However they are worded, all statements below give machine-learned estimates of the named method's results, not calculations or measurements. Some random noise has been added.

If you need the pair binding energy for neutral defects (> 0 is attractive) for Se on Ge's site next to interstitial Cu in diamond-cubic Ge (Fd-3m), surrogate HSE06 gives about 0.13 eV.
Here the separation energy per unit area (after relaxation, impurity kept on the side that minimizes the energy) for the Tl(0001)/MoB2(01-12) (rhombohedral MoB2 structure) junction incorporating 1.2e15 atoms/cm² of Zr (remark: not checked against measurements) is given by surrogate r2SCAN as 1.7 J/m2.
With exchange and correlation described by surrogate HSE06, the attachment energy (one extra neutral interstitial joining a neutral cluster, positive if bound) for the complex formed when interstitial Al joins a vacancy whose nearest neighbours include three Te in diamond-cubic Ge (Fd-3m, No. 227) is 1.6 eV.
The predicted segregation energy (energy change on moving the dopant from inside the semiconductor to its most stable interface site) for interstitial Ta at the Ge(100) face beneath a layer of Ru (hcp) (remark: an idealized interface), using surrogate r2SCAN, is -3.1 eV.
Entry for the B_Ge substitutional defect at the interface of Ge(111) with an overlayer of Os (remark: an idealized interface): surrogate r2SCAN segregation energy (dopant energy at the best interface site minus that inside the semiconductor) = about -0.3 eV.
Modelling the Ni3Ge/Si(111) interface with an extra F atom between lattice sites (remark: an idealized interface) with surrogate r2SCAN, one finds that the minimum segregation energy (interface minus semiconductor interior, at the most favourable site) is -1.1 eV.
The binding energy (positive if they attract) (between neutral defects) for a nearest-neighbor Ca(Si)–S(Ge) pair in zinc-blende SiGe (compositionally ordered alloy), according to surrogate HSE06, is about 3.3 eV.
Result for W(110)/MoN(10-11) (δ-MoN structure) with 11.6 atoms of S per square nanometre between film and substrate (remark: not checked against measurements), surrogate r2SCAN level, relaxed separation work (lower of the values for leaving the impurity on the film or on the substrate): 0.88 J/m2.
If surrogate r2SCAN+rVV10 is used for the Mo(110)/Mo2N(001) (anti-anatase structure) interface with H at a coverage of 0.81 ML (remark: this method has passed no lab check, and failed one on pairs that react), the resulting relaxed work of separation (impurity left on the energetically preferred surface) is 2.7 J/m2.
For the work of adhesion (energy per area to part the interface into relaxed surfaces, leaving the impurity where the energy is lower) of an interface holding B at a dose of 7.8e14 cm^-2 between CuAu(101) and YB6(111) (calcium hexaboride structure) (remark: not checked against measurements), surrogate r2SCAN yields about 1.6 J/m2.
When Al on the Si sublattice in the interfacial region of a-Dy2O3/SiGe(100) (remark: an idealized interface; a learned potential made the glass) is treated with surrogate r2SCAN, the interface segregation energy (referenced to the dopant inside the semiconductor, negative if the best interface site attracts it) is -1.1 eV.
